Learned estimates of DFT results for real and hypothetical materials (not calculations)

| Formula | Space group | Method | High-frequency relative permittivity |
|---|---|---|---|
| La3ZnSiO10 | C2/m | ML-HSE06 | 3.76 |